(20-1) Zn2P2S6 surface (space group C2/m); ML-r²SCAN; surface formation energy 0.12 J/m2
LaAuThO6 (space group Pmmm); ML-r²SCAN; ΔE_f -2.43 eV per atom
amorphous B0.57Mg0.43O0.418N0.578; ML-r2SCAN+rVV10 (remark: a learned potential made the glass); density ρ 2.48 g/cm^3
β-Al0.25In0.25Ga1.5O3/β-AlIn0.25Ga0.75O3 heterojunction (substrate: β-In0.25Ga1.75O3(010)); an ML model of a dielectric-dependent hybrid with spin–orbit coupling (remark: this method failed a lab check); conduction-band edge of β-AlIn0.25Ga0.75O3 above that of β-Al0.25In0.25Ga1.5O3 0.60 eV